These calculated values have been blurred a little, so none is exact

At the approximate r2SCAN level, Br(i)(-1) in AlAs (F-43m) (zinc-blende) shows a migration barrier (in all three dimensions) of 0.28 eV.